Estimates from a network trained on simulations for known or invented materials (not first-principles results).

When Pt(100) [Fm-3m] on a Ni2In3(10-10) [P-3m1] substrate is calculated with ML-r2SCAN+rVV10 (remark: this method failed a lab check), the interfacial work of separation is 3.80 J/m2.
We ran ML-r2SCAN+U on Cr2V3Ca5O12 in I41/amd, #141 (remark: without LO-TO splitting) and found that its highest phonon wavenumber at q = 0 (without LO–TO splitting) is 719 cm^-1.
When Sr7ZrN6 in Pbcn is calculated with ML-r2SCAN, the E_form is -0.96 eV per atom.
When the (001) surface plane of Au2W4FeZr13Th2 in P1, #1 is calculated with ML-r2SCAN, the E_vac − E_F is 3.32 eV.
We ran ML-r2SCAN+rVV10 with HSE06 band edges on Ge on P's site in In2AsP in I-42d (remark: further charges may be stable) and found that its transition level ε(0/-) measured from the VBM is 0.10 eV.
When Cu3NiO9V2 in P21/c, #14 is calculated with ML-r2SCAN+U, the effective hole mass is 9.8 m_e.
We ran ML-r2SCAN+rVV10 on C12H14O4S3 in P-1, #2 and found that its estimated E_gap is 2.35 eV.
When Mn_{N} in Ga3In2O6N in Imm2, #44 is calculated with ML-r2SCAN with HSE06 band edges (remark: further charges may be stable), the transition level ε(0/-) measured from the VBM is 2.65 eV.
When glassy GeSbTeSe (atomic ratio Ge:Sb:Te:Se = 28:10:59:3) is calculated with ML-r2SCAN+rVV10 (remark: a learned potential made the glass), the mass per unit volume is 5.51 g/cc.
When Rh3Y4Ge in Pmm2, #25 is calculated with ML-r2SCAN, the B_0 is 92 GPa.
We ran ML-HSE06 with spin–orbit coupling on GaAs/Al0.75Ga0.25As0.6875P0.3125 on GaP(110) (remark: this method failed a lab check) and found that its band offset CBM(Al0.75Ga0.25As0.6875P0.3125) − CBM(GaAs) is -0.28 eV.
When NiPdTe4 in P63/mmc is calculated with ML-r2SCAN+rVV10, the estimated E_gap is 0.00 eV.